# A fitted model's guesses for real and hypothetical materials (not simulated directly)

[ML-r2SCAN] Ti3MnRu4 intermetallic (space group P4/mmm, #123), (112) surface plane: work function = 4.40 eV